Learned estimates of DFT results for materials that may not exist (not first-principles results)

When Au2PdSe4 (space group Fm-3m) is calculated with ML-DFT-r2SCAN, the plasma frequency is 3.46 eV.
When MnTl2Pd3S8 (space group Pnma) is calculated with ML-DFT-r2SCAN, the plasma frequency is 1.18 eV.
When Mn2Au3Si (space group P4/nmm) is calculated with ML-DFT-r2SCAN, the plasma frequency is 4.38 eV.
We ran ML-DFT-r2SCAN on Ca2PNi3As4 (space group P-4m2) and found that its plasma frequency is 3.91 eV.
We ran ML-r2SCAN+rVV10 on Y5SiBi4 (space group I4/m) and found that its plasma frequency is 2.78 eV.
When SrLa2Rh9 (space group R-3m) is calculated with ML-DFT-r2SCAN, the plasma frequency is 3.37 eV.
We ran ML-DFT-r2SCAN on La3ZnAl3Sn2 (space group P-62m) and found that its plasma frequency is 2.56 eV.
When Ca2Pd3PtGa4 (space group P-4m2) is calculated with ML-DFT-r2SCAN, the plasma frequency is 4.88 eV.
We ran ML-DFT-r2SCAN on Ba3Ir4Mg4 (space group I-43m) and found that its plasma frequency is 2.00 eV.
We ran ML-DFT-r2SCAN on CeMg2Si2Pd8Ru (space group P4/nmm) and found that its plasma frequency is 3.08 eV.
When Lu2NiSi8 (space group P4/mmm) is calculated with ML-DFT-r2SCAN, the plasma frequency is 4.81 eV.
When Zr2SRu (space group P4/mmm) is calculated with ML-DFT-r2SCAN, the plasma frequency is 5.05 eV.
We ran ML-DFT-r2SCAN on K2PtSn6 (space group P-3m1) and found that its plasma frequency is 3.53 eV.
We ran ML-DFT-r2SCAN on CuAu14Al (space group Amm2) and found that its plasma frequency is 6.67 eV.
When TiPd2Au (space group P4/mmm) is calculated with ML-DFT-r2SCAN, the plasma frequency is 3.84 eV.
We ran ML-DFT-r2SCAN on Zr2WRe3 (space group R-3m) and found that its plasma frequency is 4.17 eV.